Estimated by a model fitted to DFT

surrogate r²SCAN+rVV10 gives Cmcm ZrSi2(001) on R-3m Bi2Te2Se(0001) (remark: this method failed a lab check: work of separation) a work of separation W_sep of 0.58 J m⁻².
surrogate r²SCAN+rVV10 predicts that P63/mmc Ru(0001) on P4/mcc NbTe4(100) has a work of separation W_sep of 1.71 J m⁻².
surrogate r²SCAN+rVV10 gives P4/nmm ThOS(001) on Cmce Bi2TeO6(010) a work of separation W_sep of 0.98 J m⁻².
surrogate r²SCAN+rVV10 predicts that an Ag₂F(011̄1) (P3̄m1)/NdCuS₂(001) (P2₁/c) junction (remark: this method failed a lab check: work of separation) has a work of separation W_sep of 1.32 J m⁻².
surrogate r²SCAN+rVV10 gives the Na(110)–LaInO₃(100) interface (remark: this method failed a lab check: a work of adhesion's change between two substrates) a work of separation W_sep of 1.16 J m⁻².
surrogate r²SCAN+rVV10 predicts that P63/mmc Hf(10-11) on I41md NbP(101) has a work of separation W_sep of 5.18 J m⁻².
surrogate r²SCAN+rVV10 predicts that a Ga(100) (Cmce)/GeSe(100) (Pnma) junction (remark: this method failed a lab check: work of separation) has a work of separation W_sep of 0.62 J m⁻².
surrogate r²SCAN+rVV10 gives a Li₂ZrF₆(101̄0) (P3̄1m)/PtS(110) (P4₂/mmc) junction a work of separation W_sep of 0.29 J m⁻².